Estimated by a model fitted to DFT

[surrogate r²SCAN+rVV10] KYS₂(101̄4) [R3̄m] grown on ScNiBi(110) [F4̄3m]: work of separation = 0.76 J/m²